Estimates for ideal, clean interfaces

Compound, Method, Remark, Ideal work of separation (W_sep) [J m⁻²]
hexagonal Co(10-11)/rhombohedral CaCO3(0001) junction, ML-estimated r²SCAN+rVV10, this method failed a lab check: work of separation, 0.86
hexagonal Pt2B(10-10)/trigonal Sc2C(0001) junction, ML-estimated r²SCAN+rVV10, -, 4.35
cubic SrHg(100)/cubic CdTe(100) junction, ML-estimated r²SCAN+rVV10, this method failed a lab check: work of separation, 1.28
tetragonal MoO2(001)/tetragonal Y2Ge2O7(001) junction, ML-estimated r²SCAN+rVV10, this method failed a lab check: work of separation, 1.75
cubic NaCl(100)/tetragonal AlInAs2(001) [zincblende (100)] junction, ML-estimated r²SCAN+rVV10, -, 0.26
cubic Ir(100)/antifluorite Ir2P(110) junction, ML-estimated r²SCAN+rVV10, -, 4.96
hexagonal Ru(0001)/orthorhombic ScSi(111) junction, ML-estimated r²SCAN+rVV10, -, 3.81
cubic YIr2(100)/B2 HoHg(100) junction, ML-estimated r²SCAN+rVV10, -, 3.91